Approximate values: calculated results with some random noise added.

We consider migration of the oxygen interstitial in zinc-blende aluminum arsenide (F-43m, No. 216, charge state -2), for which the approximate HSE06 migration energy (Em) for three-dimensional transport is 2.04 eV.
The value we adopt for the approximate r2SCAN migration energy (Em) for three-dimensional transport of migration of the magnesium interstitial in zinc-blende gallium arsenide (F-43m, No. 216, charge state +2) is about 0.91 eV.
Next is migration of the gallium interstitial in zinc-blende indium phosphide (F-43m, No. 216, charge state +3), where approximate r2SCAN puts the migration energy (Em) for three-dimensional transport at about 2.0 eV.
The table lists the approximate r2SCAN migration energy (Em) for three-dimensional transport for migration of the cobalt interstitial in zinc-blende boron arsenide (F-43m, No. 216, charge state 0, unpaired electrons: 1) as about 1.37 eV.
In this work, the migration barrier within the (0 0 1) plane for Ti migration by the vacancy mechanism in GaN (P63mc, wurtzite, on Ga's site, paired with a vacancy of Ga, charge -2) at the approximate r2SCAN level is about 2.21 eV.
In the approximate HSE06 description of vacancy-assisted diffusion of substitutional chlorine on oxygen sites in bixbyite yttrium oxide (Ia-3, No. 206, charge state +3), the migration energy (Em) for three-dimensional transport is about 1.25 eV.
This section concerns migration of the vanadium interstitial in diamond-cubic silicon (Fd-3m, No. 227, charge state 0, unpaired electrons: 1) (remark: If the spin changes on the way, to 5 unpaired electrons, the barrier in r2SCAN could be as low as 1.18 eV; In HSE06 the form with 5 unpaired electrons is 0.09 eV lower, and its own barrier is 1.00 eV; If the spin changes on the way, to 3 unpaired electrons, the barrier in r2SCAN could be as low as 1.38 eV; If the spin changes on the way, to 3 unpaired electrons, the barrier in HSE06 could be as low as 1.12 eV), whose migration energy (Em) for three-dimensional transport in approximate r2SCAN is 2.13 eV.
The predicted migration energy (Em) for three-dimensional transport for migration of the nitrogen interstitial in rock-salt magnesium oxide (Fm-3m, No. 225, charge state -1), using approximate r2SCAN, is 1.5 eV.
The approximate HSE06 prediction for the Em along [0 0 1] of Hf migration by the interstitial mechanism in GeO2 (P3121, α-quartz, charge +4) is 1.23 eV.
In the case of vacancy-assisted diffusion of substitutional aluminum on zinc sites in zinc-blende ZnSe (F-43m, No. 216, charge state -1), the migration energy (Em) for three-dimensional transport from approximate HSE06 is 1.68 eV.
For reference, the approximate HSE06 migration energy (Em) for three-dimensional transport for migration of the germanium interstitial in tetragonal strontium titanate (I4/mcm, No. 140, charge state +4) is about 0.9 eV.
Method: approximate HSE06; property: Em along [0 0 1]; structure: Cl migration by the vacancy mechanism in GeO2 (P3121, α-quartz, on O's site, paired with a vacancy of O, charge +1); value: about 3.5 eV.
This section concerns migration of the gold interstitial in rutile tin dioxide (P4_2/mnm, No. 136, charge state +1), whose Em along [0 0 1] in approximate r2SCAN is about 0.23 eV.
If approximate r2SCAN is used for vacancy-assisted diffusion of substitutional gallium on nickel sites in fcc nickel (Fm-3m, No. 225), the resulting migration energy (Em) for three-dimensional transport is about 1.23 eV.
For vacancy-assisted diffusion of substitutional ruthenium on tantalum sites in bcc tantalum (Im-3m, No. 229), we find the approximate r2SCAN migration energy (Em) for three-dimensional transport to be about 1.85 eV.
We consider vacancy-assisted diffusion of substitutional sulfur on oxygen sites in α-quartz germanium dioxide (P3_121, No. 152, charge state +2), for which the approximate HSE06 Em along [0 0 1] is about 2.42 eV.
Going by approximate HSE06, the migration energy (Em) for three-dimensional transport for Fe migration by the vacancy mechanism in In2O3 (Ia-3, bixbyite, on In's site, paired with a vacancy of In, charge -3, unpaired electrons: 5) should be 2.3 eV.
Note on migration of the nitrogen interstitial in wurtzite beryllium oxide (P6_3mc, No. 186, charge state -1): migration energy (Em) for three-dimensional transport with approximate r2SCAN is about 1.12 eV.
